Estimated by a model fitted to DFT

Crystal  Case  Method  Result
hafnon, HfSiO4  Au_int(+2)  surrogate r2SCAN  diffusion barrier 0.52 eV
cubic BN  Cd(i) with charge 0  surrogate r2SCAN  migration enthalpy 1.08 eV